Task: estimate the ML-r²SCAN with HSE06 band edges result for AlGaN2 (10-10) contacted by ScAg (remark: this method failed a lab check).
Answer: Schottky barrier height for electrons 1.42 eV

Q: What does ML-r²SCANh give for Ca2Mg2Hf3ZrO12 (P41)?
A: The E_form is -3.55 eV/atom.

Task: estimate the ML-DFT-r2SCAN result for Al4Au3MgLa2 (P-4m2).
Answer: elastic shear modulus 42.5 GPa

Task: estimate the ML-r²SCAN+D3 result for amorphous GeAsSe (atomic ratio Ge:As:Se = 15:25:60) (remark: a learned potential made the glass).
Answer: formation energy E_f -0.09 eV/atom

Task: estimate the ML-DFT-r2SCAN result for LuOF (R-3m).
Answer: hole eff. mass 2.78 m₀

Task: estimate the ML-DFT-r2SCAN result for Hf2Mo3VC6 (P-6m2).
Answer: E_form -0.46 eV/atom

Task: estimate the ML-r²SCAN+rVV10 result for Ti3Zn3Cr3As8Se9S11 (P-1) (at 300 K).
Answer: isotopically pure lattice thermal conductivity 2.99 W/(m·K)

Task: estimate the ML-r²SCAN+rVV10 result for the IrTe2–WS2 monolayer interface.
Answer: unrelaxed work of separation W_sep 0.30 J/m²

Task: estimate the ML-RPBE result for a (0001) slab of Cu4AuNi2 (R-3m).
Answer: RPBE adsorption energy of C 4.08 eV

Q: What does ML-DFT-HSE06 give for Ti3ZrC2S2 (P3m1)?
A: The estimated Eg is 0.00 eV.

Task: estimate the ML-r²SCAN+rVV10 result for LaNbO4 (P-1).
Answer: E_form -3.44 eV/atom

Task: estimate the ML-DFT-r2SCAN result for Cu11NbCa2S3O7 (P63/mmc).
Answer: elastic shear modulus 26.8 GPa

Q: What does ML-DFT-r2SCAN give for amorphous Al2O3 with an IrBa overlayer (remark: a learned potential made the glass)?
A: The unrelaxed work of separation is 1.72 J/m².

Task: estimate the ML-DFT-r2SCAN result for a neutral W vacancy (V_W) in Th6Si10MoW (P-62m) (W-rich limit).
Answer: E_form 1.42 eV

Q: What does ML-DFT-r2SCAN give for the (10-17) surface of Ta2Cr3Si3B (R-3m)?
A: The surface energy is 2.32 J/m².

Task: estimate the ML-r²SCAN+U+rVV10 result for WCr4O12 (C2/c).
Answer: estimated Eg 1.29 eV